Learned estimates of DFT results.

When monoclinic K₂CaNpSe₄ (P2/m) is calculated with ML-r2SCAN+rVV10, the predicted bandgap is 1.03 eV. We ran ML-DFT-r2SCAN on a neutral S vacancy in Pd3S2 (R32) (S-rich) and found that its defect formation energy is 2.20 eV. When the (20-1) facet of monoclinic Si₃As₂P (C2/m) is calculated with ML-r2SCAN+rVV10, the surface energy per unit area is 0.17 J m⁻². We ran ML-HSE06 on a learned potential's paths on Pb migration by the vacancy mechanism in Li8Ti7SnPb7O27 (P-1) (charge: 2, path: the easiest) and found that its activation barrier for hopping is 2.02 eV. When triclinic C₂₄H₁₆Cl₄N₂O₄ (P-1) is calculated with ML-r2SCAN+rVV10, the hole mass is 7.0 m0. When melt-quenched amorphous (Ga₂O₃)₀.₅₄₁(In₂O₃)₀.₂₆₁(SiO₂)₀.₁₉₈ is calculated with ML-r2SCAN+rVV10 (remark: a learned potential made the glass), the volumetric mass density is 5.40 g/cm3. When Na3GaCr2O6 (I-43m) is calculated with ML-r2SCAN+U, the average electron effective mass is 2.71 m0. We ran ML-DFT-r2SCAN on a-Co₄₉Ta₁₈Fe₁₇B₁₆ (remark: a learned potential made the glass) and found that its volumetric mass density is 10.66 g/cm3. When SrAl2ThO6 (I-42m) is calculated with ML-DFT-r2SCAN, the ion-clamped dielectric constant (r²SCAN) is 4.06. When CuPd(110)/BeAl₂O₄(100) is calculated with ML-r2SCAN+rVV10 with HSE06 band edges, the Φ_Bn is 5.52 eV. When melt-quenched amorphous (ZnO)₀.₇₁₂(Al₂O₃)₀.₁₃(SiO₂)₀.₁₅₈ is calculated with ML-r2SCAN+rVV10 (remark: a learned potential made the glass), the volumetric mass density is 4.36 g/cm3. When Mg migration by the vacancy mechanism in Mg3V2O8 (Cmce) (charge: 2, path: the easiest) is calculated with ML-HSE06 on a learned potential's paths, the activation barrier for hopping is 1.09 eV.